Output of a DFT surrogate for real and hypothetical materials (not simulated directly).

[ML-r2SCAN] Be2CuGaS4 (I-42m, no. 121) (remark: without LO-TO splitting): highest-frequency Γ mode without LO–TO splitting = 550 cm^-1
[ML-PBE0] CsO6SnTi2 (R-3, no. 148) (remark: without LO-TO splitting): highest-frequency Γ mode without LO–TO splitting = 727 cm^-1
[ML-r2SCAN+rVV10] Tl3CeY2Te6 (C2/m) (remark: without LO-TO splitting): highest-frequency Γ mode without LO–TO splitting = 154 cm^-1
[ML-r2SCAN] Zn2ZrF8 (C2/m) (remark: without LO-TO splitting): highest-frequency Γ mode without LO–TO splitting = 604 cm^-1
[ML-r2SCAN] CdClO3V (Pnma, no. 62) (remark: without LO-TO splitting): highest-frequency Γ mode without LO–TO splitting = 990 cm^-1
[ML-r2SCAN] AgCaPO4 (P-1) (remark: without LO-TO splitting): highest-frequency Γ mode without LO–TO splitting = 1079 cm^-1
[ML-r2SCAN+rVV10] KMn2I3 (Cmcm) (remark: without LO-TO splitting): highest-frequency Γ mode without LO–TO splitting = 213 cm^-1
[ML-r2SCAN] F6SrTe (Fdd2, no. 43) (remark: without LO-TO splitting): highest-frequency Γ mode without LO–TO splitting = 594 cm^-1
[ML-r2SCAN+U] Co4Cs3F14Ni (P1, no. 1) (remark: without LO-TO splitting): highest-frequency Γ mode without LO–TO splitting = 525 cm^-1
[ML-r2SCAN+U] GaGd3O6 (Cmc2_1, no. 36) (remark: without LO-TO splitting): highest-frequency Γ mode without LO–TO splitting = 657 cm^-1
[ML-r2SCAN+rVV10] AgGaI4 (I-4) (remark: without LO-TO splitting): highest-frequency Γ mode without LO–TO splitting = 206 cm^-1
[ML-r2SCAN+U+rVV10] Cs4CuHgGeCl10 (I4/mmm) (remark: without LO-TO splitting): highest-frequency Γ mode without LO–TO splitting = 307 cm^-1
[ML-r2SCAN] FGdSe (P4/nmm, no. 129) (remark: without LO-TO splitting): highest-frequency Γ mode without LO–TO splitting = 313 cm^-1
[ML-r2SCAN] O5SiTe (P2_12_12_1, no. 19) (remark: without LO-TO splitting): highest-frequency Γ mode without LO–TO splitting = 1072 cm^-1
[ML-r2SCAN] Ca9CdO12Zn2 (Amm2, no. 38) (remark: without LO-TO splitting): highest-frequency Γ mode without LO–TO splitting = 530 cm^-1
[ML-r2SCAN] InHfF5 (P21/c) (remark: without LO-TO splitting): highest-frequency Γ mode without LO–TO splitting = 615 cm^-1
[ML-r2SCANh] CdO5Sr4 (R-3m, no. 166) (remark: without LO-TO splitting): highest-frequency Γ mode without LO–TO splitting = 481 cm^-1
[ML-r2SCAN] Ge2MnSr (Cmcm, no. 63) (remark: without LO-TO splitting): highest-frequency Γ mode without LO–TO splitting = 245 cm^-1
[ML-r2SCAN] Pd3W (P6_3/mmc, no. 194) (remark: without LO-TO splitting): highest-frequency Γ mode without LO–TO splitting = 211 cm^-1
[ML-r2SCAN] InP2O2N3 (P21/c) (remark: without LO-TO splitting): highest-frequency Γ mode without LO–TO splitting = 1261 cm^-1
[ML-r2SCAN] BaNaO9P3 (P-1, no. 2) (remark: without LO-TO splitting): highest-frequency Γ mode without LO–TO splitting = 1304 cm^-1
[ML-r2SCAN] CdHoLiP2 (R3, no. 146) (remark: without LO-TO splitting): highest-frequency Γ mode without LO–TO splitting = 371 cm^-1
[ML-r2SCAN] CuO5Zr2 (I4/m, no. 87) (remark: without LO-TO splitting): highest-frequency Γ mode without LO–TO splitting = 721 cm^-1
[ML-r2SCAN+U] LaNpCd3Ni7O18 (P4mm) (remark: without LO-TO splitting): highest-frequency Γ mode without LO–TO splitting = 699 cm^-1